Machine-learning estimates, not calculations

film of Sc3InN (110) [Pm-3m] on MgCu2 (100) [Fd-3m]
functional: ML-estimated r2SCAN+rVV10
interfacial work of separation: 2.48 J m⁻²